{"compound": "amorphous zirconium aluminum lanthanum oxide (Al/(Zr+Al+La) = 0.3, La/(Zr+Al+La) = 0.18)", "method": "ML-DFT-r2SCAN", "remark": "a learned potential made the glass", "DC dielectric constant": 20}
{"compound": "amorphous tellurium niobium zirconium oxide (Nb/(Te+Nb+Zr) = 0.25, Zr/(Te+Nb+Zr) = 0.07)", "method": "ML-DFT-r2SCAN", "remark": "a learned potential made the glass", "DC dielectric constant": 24}
{"compound": "amorphous B66Al18Zn16 oxide", "method": "ML-DFT-r2SCAN", "remark": "a learned potential made the glass", "DC dielectric constant": 5.5}
{"compound": "amorphous Te-Ge-La (31 at.% Ge and 28 at.% La, balance Te)", "method": "ML-DFT-r2SCAN", "remark": "a learned potential made the glass", "DC dielectric constant": 26}
{"compound": "amorphous indium gallium hafnium oxide (Ga/(In+Ga+Hf) = 0.22, Hf/(In+Ga+Hf) = 0.21)", "method": "ML-DFT-r2SCAN", "remark": "a learned potential made the glass", "DC dielectric constant": 16}
{"compound": "amorphous boron aluminum niobium oxide (B0.89Al0.07Nb0.04O1.54)", "method": "ML-DFT-r2SCAN", "remark": "a learned potential made the glass", "DC dielectric constant": 4.1}
{"compound": "amorphous boron tantalum silicon aluminum oxide (Ta/(B+Ta+Si+Al) = 0.24, Si/(B+Ta+Si+Al) = 0.17, Al/(B+Ta+Si+Al) = 0.16)", "method": "ML-DFT-r2SCAN", "remark": "a learned potential made the glass", "DC dielectric constant": 6.5}
{"compound": "amorphous Ge50Se32S18", "method": "ML-DFT-r2SCAN", "remark": "a learned potential made the glass", "DC dielectric constant": 19}
{"compound": "amorphous gallium strontium tin oxide (Sr/(Ga+Sr+Sn) = 0.28, Sn/(Ga+Sr+Sn) = 0.18)", "method": "ML-DFT-r2SCAN", "remark": "a learned potential made the glass", "DC dielectric constant": 12}
{"compound": "amorphous Al-N-C-H (14 at.% N, 13 at.% C and 11 at.% H, balance Al, mass density 2.523 g cm⁻³)", "method": "ML-DFT-r2SCAN", "remark": "a learned potential made the glass", "DC dielectric constant": 14}
{"compound": "amorphous silicon boron aluminum oxide (B/(Si+B+Al) = 0.39, Al/(Si+B+Al) = 0.07)", "method": "ML-DFT-r2SCAN", "remark": "a learned potential made the glass", "DC dielectric constant": 3.7}
{"compound": "amorphous AlTaHfON (25 at.% Al, 9.5 at.% Ta, 8.6 at.% Hf, 13.7 at.% O and 43.2 at.% N)", "method": "ML-DFT-r2SCAN", "remark": "a learned potential made the glass", "DC dielectric constant": 17}
{"compound": "amorphous As-Te-Ge (33 at.% Te and 30 at.% Ge, balance As)", "method": "ML-DFT-r2SCAN", "remark": "a learned potential made the glass", "DC dielectric constant": 22}
{"compound": "amorphous Sb-Si-Se-Te (28 at.% Si, 25 at.% Se and 13 at.% Te, balance Sb)", "method": "ML-DFT-r2SCAN", "remark": "a learned potential made the glass", "DC dielectric constant": 18}
{"compound": "amorphous Se-Ga-Ge (31 at.% Ga and 24 at.% Ge, balance Se)", "method": "ML-DFT-r2SCAN", "remark": "a learned potential made the glass", "DC dielectric constant": 16}
{"compound": "amorphous SiCaON (33.2 at.% Si, 5 at.% Ca, 42.7 at.% O and 19.2 at.% N)", "method": "ML-DFT-r2SCAN", "remark": "a learned potential made the glass", "DC dielectric constant": 6.5}
{"compound": "amorphous Si68O32 oxide", "method": "ML-DFT-r2SCAN", "remark": "a learned potential made the glass", "DC dielectric constant": 3.9}
{"compound": "amorphous silicon boron oxide (B/(Si+B) = 0.31)", "method": "ML-DFT-r2SCAN", "remark": "a learned potential made the glass", "DC dielectric constant": 3.6}
{"compound": "amorphous silicon yttrium scandium oxide (Y/(Si+Y+Sc) = 0.25, Sc/(Si+Y+Sc) = 0.08)", "method": "ML-DFT-r2SCAN", "remark": "a learned potential made the glass", "DC dielectric constant": 8}
{"compound": "amorphous Te-Ta-Ge (25 at.% Ta and 19 at.% Ge, balance Te)", "method": "ML-DFT-r2SCAN", "remark": "a learned potential made the glass", "DC dielectric constant": 21}
{"compound": "amorphous As48S52", "method": "ML-DFT-r2SCAN", "remark": "a learned potential made the glass", "DC dielectric constant": 9}
{"compound": "amorphous Si0.912N0.088:H (9 at.% H, mass density 2.283 g cm⁻³)", "method": "ML-DFT-r2SCAN", "remark": "a learned potential made the glass", "DC dielectric constant": 16}
{"compound": "amorphous TiTeON (27 at.% Ti, 9.5 at.% Te, 44.4 at.% O and 19 at.% N)", "method": "ML-DFT-r2SCAN", "remark": "a learned potential made the glass", "DC dielectric constant": 31}
{"compound": "amorphous Se-Ge-Si-Sb (31 at.% Ge, 17 at.% Si and 4 at.% Sb, balance Se)", "method": "ML-DFT-r2SCAN", "remark": "a learned potential made the glass", "DC dielectric constant": 14}
{"compound": "amorphous Al63Hf22Si15 oxide", "method": "ML-DFT-r2SCAN", "remark": "a learned potential made the glass", "DC dielectric constant": 10}
{"compound": "amorphous Co-Si-C (42 at.% Si and 12 at.% C, balance Co, mass density 2.881 g cm⁻³)", "method": "ML-DFT-r2SCAN", "remark": "a learned potential made the glass", "DC dielectric constant": 17}
{"compound": "amorphous Hf-H-N (39 at.% H and 6 at.% N, balance Hf, mass density 2.211 g cm⁻³)", "method": "ML-DFT-r2SCAN", "remark": "a learned potential made the glass", "DC dielectric constant": 16}
{"compound": "amorphous SiN (atomic ratio Si:N = 45:55, mass density 2.550 g cm⁻³)", "method": "ML-DFT-r2SCAN", "remark": "a learned potential made the glass", "DC dielectric constant": 8}
{"compound": "amorphous Si57C43 at 2.449 g/cm³", "method": "ML-DFT-r2SCAN", "remark": "a learned potential made the glass", "DC dielectric constant": 14}
{"compound": "amorphous Sr48Ga28Sc24 oxide", "method": "ML-DFT-r2SCAN", "remark": "a learned potential made the glass", "DC dielectric constant": 14}
{"compound": "amorphous Ni81Ti19 oxynitride with 20% N", "method": "ML-DFT-r2SCAN", "remark": "a learned potential made the glass", "DC dielectric constant": 17}
{"compound": "amorphous Ga9Ti23Te68", "method": "ML-DFT-r2SCAN", "remark": "a learned potential made the glass", "DC dielectric constant": 24}